Values estimated by a neural network for materials that may not exist

ML-DFT (r2SCAN) run on amorphous Sr41Sb30Al29 oxide (remark: a learned potential made the glass) finished: formation energy = -2.75 eV/atom
ML-DFT (r2SCAN) run on amorphous lanthanum scandium silicon oxide (La0.56Sc0.3Si0.14O1.57) (remark: a learned potential made the glass) finished: formation energy = -3.47 eV/atom
ML-r²SCAN+D3 run on a-Se-S-Sb-Al (17 at.% S, 16 at.% Sb and 8 at.% Al, balance Se) (remark: a learned potential made the glass) finished: formation energy = -0.17 eV/atom
ML-DFT (r2SCAN) run on a-SiTaON (21.2 at.% Si, 10.9 at.% Ta, 63.7 at.% O and 4.1 at.% N) (remark: a learned potential made the glass) finished: formation energy = -2.78 eV/atom
ML-r²SCAN+D3 run on a-Te-Se (21 at.% Se, balance Te) (remark: a learned potential made the glass) finished: formation energy = 0.10 eV/atom
ML-DFT (r2SCAN) run on amorphous Si54Ag46 oxide (remark: a learned potential made the glass) finished: formation energy = -2.25 eV/atom
ML-DFT (r2SCAN) run on amorphous Ta51Si49 oxide (remark: a learned potential made the glass) finished: formation energy = -2.93 eV/atom
ML-r²SCAN+D3 run on amorphous As15Ge10Al15S60 (remark: a learned potential made the glass) finished: formation energy = -0.51 eV/atom
ML-DFT (r2SCAN) run on amorphous Si32Y31Sc28Al9 oxide (remark: a learned potential made the glass) finished: formation energy = -3.43 eV/atom
ML-r²SCAN+D3 run on a-S-Si (41 at.% Si, balance S) (remark: a learned potential made the glass) finished: formation energy = -0.52 eV/atom
ML-r²SCAN+D3 run on amorphous Ga24Sb4Se43S29 (remark: a learned potential made the glass) finished: formation energy = -0.34 eV/atom
ML-DFT (r2SCAN) run on amorphous tantalum lanthanum silicon oxide (Ta0.37La0.34Si0.29O2.015) (remark: a learned potential made the glass) finished: formation energy = -3.24 eV/atom
ML-DFT (r2SCAN) run on a-SiSrScON (15.2 at.% Si, 13.9 at.% Sr, 13.1 at.% Sc, 45.7 at.% O and 12.1 at.% N) (remark: a learned potential made the glass) finished: formation energy = -2.88 eV/atom
ML-DFT (r2SCAN) run on amorphous Sr47Mg27Si26 oxynitride with 40% N (remark: a learned potential made the glass) finished: formation energy = -2.15 eV/atom
ML-r²SCAN+D3 run on amorphous Sb25Ge10Se48S17 (remark: a learned potential made the glass) finished: formation energy = -0.19 eV/atom
ML-DFT (r2SCAN) run on a-SiSrYON (21.3 at.% Si, 16 at.% Sr, 3.7 at.% Y, 48.3 at.% O and 10.6 at.% N) (remark: a learned potential made the glass) finished: formation energy = -2.84 eV/atom
ML-r²SCAN+D3 run on a-Te-S-Sn-As-Sb (26 at.% S, 20 at.% Sn, 11 at.% As and 11 at.% Sb, balance Te) (remark: a learned potential made the glass) finished: formation energy = -0.13 eV/atom
ML-r²SCAN+D3 run on a-Se-As-Ga (43 at.% As and 6 at.% Ga, balance Se) (remark: a learned potential made the glass) finished: formation energy = -0.08 eV/atom
ML-r²SCAN+D3 run on amorphous Ge18Te61S21 (remark: a learned potential made the glass) finished: formation energy = -0.02 eV/atom
ML-r²SCAN+D3 run on a-S-As-Sb-Si (28 at.% As, 18 at.% Sb and 9 at.% Si, balance S) (remark: a learned potential made the glass) finished: formation energy = -0.21 eV/atom
ML-DFT (r2SCAN) run on a-MgSiON (21.9 at.% Mg, 19.4 at.% Si, 54.6 at.% O and 4.1 at.% N) (remark: a learned potential made the glass) finished: formation energy = -2.78 eV/atom
ML-r²SCAN+D3 run on a-S-Se-Ga (21 at.% Se and 16 at.% Ga, balance S) (remark: a learned potential made the glass) finished: formation energy = -0.18 eV/atom
ML-r²SCAN+D3 run on a-Se-Ge-As (17 at.% Ge and 9 at.% As, balance Se) (remark: a learned potential made the glass) finished: formation energy = -0.08 eV/atom
ML-DFT (r2SCAN) run on amorphous Si91Sr9 oxynitride with 19% N (remark: a learned potential made the glass) finished: formation energy = -2.53 eV/atom